According to ML-r2SCAN+rVV10, LiTlTeSe4 (Cm) has an estimated band gap of 0.69 eV. At the ML-r²SCAN level, tetragonal HfTiCu₇Ge₂Rh₉ (#87) shows an estimated band gap of 0.00 eV.